Calculated results with some random noise added

Within approximate HSE06, the F_i-H_i complex in monoclinic HfO2 (remark: F_i–H_i can rearrange into a lower defect) is found to have a ε(+1/0) − E_V of 1.12 eV.
Within approximate HSE06, hafnium in place of one gallium atom paired with substitutional titanium on the gallium sublattice in monoclinic Ga2O3 is found to have a neutral complex dissociation energy of -0.21 eV.
N substituting for O paired with Zn in place of one Sn atom in rutile SnO2 was studied in approximate HSE06 (remark: N_O(+4) may not be converged; the host may rearrange around N_O(+4)), where its energy released by the reaction N_O(+4) + Zn_Sn(-1) → N_O–Zn_Sn(+3) equals 5.77 eV.
Be_i [+2] in MgO (rock-salt) was studied in approximate r2SCAN, where its energy barrier for diffusion (excluding formation) (in all three dimensions) equals 1.98 eV.
The nearest-neighbour pair of Ti occupying one Zr site and the Zr monovacancy in monoclinic ZrO2 in P21/c was studied in approximate HSE06 (remark: Ti_Zr–v_Zr can rearrange into a lower defect; v_Zr can rearrange into a lower defect), where its energy lowering upon pairing, Ti_Zr(0) + v_Zr(-4) → Ti_Zr–v_Zr(-4) equals 0.72 eV.
Substitutional Mg on the Ti sublattice in anatase (TiO2) was studied in approximate HSE06, where its 0/-2 level, VBM-referenced equals 0.99 eV.
The H interstitial immediately neighbouring the H interstitial in β-Si3N4 was studied in approximate HSE06, where its charge-conserving binding energy for H_i(+1) + H_i(+1) → H_i–H_i(+2) equals -0.45 eV.
Within approximate r2SCAN, H interstitial carrying total charge +1 in rutile GeO2 is found to have a migration barrier (along [0 0 1]) of 0.83 eV.
Within approximate HSE06, a nearest-neighbor pair of S substituting for As and S replacing an As atom in In0.5Ga0.5As, with In and Ga in alternate (001) planes (the real alloy is mostly random) is found to have an equilibrium binding energy at the conduction band's bottom of -0.1 eV.
Within approximate HSE06, the 1NN complex of a vacancy on the Ti sublattice with a single F atom replacing O in tetragonal SrTiO3 (remark: sensitive to the host's soft mode; the perfect host can distort, which the reference lacks; the host may rearrange around F_O–v_Ti(0); F_O–v_Ti can rearrange into a lower defect; the host may rearrange around v_Ti(0); v_Ti can rearrange into a lower defect) is found to have a binding energy (positive if they attract) (between neutral defects) of 3.17 eV.
Within approximate r2SCAN, migration of interstitial Cl in La2O3 in P-3m1 (hexagonal, charge -1) (remark: In r2SCAN a form with the displaced host atom further from the guest, or the host further rearranged, lies up to 0.4 eV below the lowest compact form) is found to have a rate-limiting migration barrier (within the (0 0 1) plane) of 1.55 eV.
Ni_i in the +2 charge state in wurtzite ZnO (unpaired electrons: 2) was studied in approximate r2SCAN, where its migration energy (within the (0 0 1) plane) equals 0.89 eV.
H_int carrying total charge -1 in θ-Al2O3 was studied in approximate HSE06, where its activation energy for migration (along [0 1 0]) equals 1.95 eV.
An extra H atom between lattice sites in the first coordination shell of an interstitial H atom in 2H-WS2 in P63/mmc was studied in approximate HSE06, where its binding energy of the pair in charge state 0 equals 2.79 eV.
A Si atom occupying a Hf site beside Mg substituting for Hf in HfZrO4 in Pc (an ordered alloy) was studied in approximate HSE06 (remark: the host may rearrange around Mg_Hf–Si_Hf(0)), where its binding energy (positive if they attract) (Mg_Hf(-1) + Si_Hf(+1) → Mg_Hf–Si_Hf(0)) equals 2.08 eV.
A nearest-neighbor pair of a F_i interstitial and substitutional Al on the Ga sublattice in InGaZnO4 in P2/m (an ordered alloy) was studied in approximate HSE06 (remark: Al_Ga–F_i can rearrange into a lower defect; F_i can rearrange into a lower defect), where its binding energy when E_F lies at mid-gap equals 0.11 eV.
The V_Mo defect in the first coordination shell of substitutional Cl on the S site in bulk 2H-MoS2 was studied in approximate HSE06, where its fixed-charge binding energy for Cl_S(+1) + v_Mo(-2) → Cl_S–v_Mo(-1) equals 2.02 eV.
Titanium in place of one aluminum atom in wurtzite AlN in P63mc was studied in approximate HSE06, where its E(0/-1) − E_VBM equals 4.66 eV.
Within approximate HSE06, a complex of arsenic replacing a carbon atom and interstitial hydrogen in diamond (C) (remark: As_C–H_i(+2) is lower with its parts further apart) is found to have a ε(+2/+1) − E_V of 0.7 eV.
A complex of In replacing a Ga atom and the N vacancy in wurtzite GaN was studied in approximate HSE06, where its complex binding energy with E_F at mid-gap equals 1.1 eV.
Interstitial Si next to As substituting for Si in diamond cubic Si was studied in approximate HSE06 (remark: As_Si–Si_i(0) has rearranged away from the named sites; As_Si–Si_i(-1) has rearranged away from the named sites), where its transition level above valence band (0/-1) equals 0.63 eV.
Si occupying one C site as a nearest neighbour of substitutional Mg on the Si site in 4H-SiC was studied in approximate HSE06, where its binding energy (positive if they attract) (Fermi level at mid-gap) equals 0.33 eV.
Within approximate HSE06, the nearest-neighbour pair of F substituting for O and one Mg atom in place of a host In atom in bixbyite In2O3 is found to have a +1/0 charge-state transition energy above the VBM of 0.22 eV.
Au interstitial [+1] in SiO2 in P3221 (α-quartz) was studied in approximate r2SCAN, where its energy barrier for diffusion (excluding formation) (along [0 0 1]) equals 0.12 eV.